Estimates from a network trained on simulations (not first-principles results):

Ca3SiO4Br2 in P-1 / ML-r2SCAN + spin-orbit coupling / spin splitting Δ_CB 0.0 meV